We used a machine-learned model to estimate what the named method would give for every value below; these are not calculations or measurements. Some random noise has been added.

Estimated neutral-pair binding energy for Pt substituting for Al adjacent to a single Hf interstitial in Al2O3 (C2/m) (ML-predicted HSE06): 5.5 eV.
When a single Zn atom replacing B and interstitial Hf side by side in BN (P63/mmc) is treated with ML-predicted HSE06, the pair binding strength (energy by which the neutral pair lies below its separate neutral constituents) is 6.1 eV.
For reference, the ML-predicted HSE06 defect binding energy (pair and separate parts all uncharged, positive means bound) for substitutional Cu on the Zn site paired with the Sb_O substitutional defect at nearest-neighbour distance in wurtzite ZnO is about 1.84 eV.
Property: neutral binding energy (referenced to the two isolated neutral defects, positive if pairing is favoured); system: one Al atom in an interstitial position paired with one Cr atom in an interstitial position at nearest-neighbour distance in MoS2 (P63/mmc); ML-predicted HSE06 value: about 0.94 eV.
We report the ML-predicted HSE06 pair dissociation energy (energy needed to split the neutral pair into isolated neutral defects) for Pd on the Ce sublattice directly beside substitutional F on the O site in fluorite CeO2 as 1.6 eV.
The ML-predicted HSE06 prediction for the neutral-pair binding energy (positive when the pair is more stable than its separate neutral parts) of the S monovacancy in the first coordination shell of one B atom in place of a host W atom in bulk 2H-WS2 is 1.33 eV.
For a pair of adjacent defects in wurtzite ZnO comprising a single Bi atom replacing Zn and an extra vanadium atom between lattice sites (remark: all defects neutral), the pairwise binding energy at the ML-predicted HSE06 level of theory is 0.7 eV.
When zinc-blende GaP with Nb occupying one Ga site sitting right next to Re on the Ga sublattice (remark: all defects neutral) is treated with ML-predicted HSE06, the binding energy is 0.85 eV.
Within the ML-predicted HSE06 approximation, the binding energy (neutral pair relative to its separate neutral parts, positive if bound) for the Pt interstitial adjacent to the Cl_O substitutional defect in tetragonal SrTiO3 takes the value 0.1 eV.
The ML-predicted HSE06 data give the pair binding energy (energy of the isolated neutral defects minus that of the neutral pair) for monolayer MoTe2 containing an extra Ti atom on the monolayer and an adsorbed Ti atom as nearest neighbours as about 2.4 eV.
For Pd occupying one Zr site as a nearest neighbour of one As atom in place of a host O atom in Hf0.5Zr0.5O2 in hafnia's polar orthorhombic form, with Hf and Zr in alternate (001) planes, the ML-predicted HSE06 defect-pair binding energy (all species neutral, positive for attraction) is about 3.31 eV.
For the nearest-neighbour configuration of one Ti atom in an interstitial position and substitutional Ca on the In site in InP, the ML-predicted HSE06 binding energy (energy released when two neutral defects form a neutral pair) is 2.2 eV.
